Predictions of a model fitted to DFT for materials that may not exist.

crystal	symmetry	functional	result
pyrochlore Ru₂Lu₂O₇	-	ML-PBEsol+U	refractive index 2.79
V₁₁Lu₂C₁₂	P3̄, No. 147	ML-r2SCAN	magnetisation μ_0M 0.015 T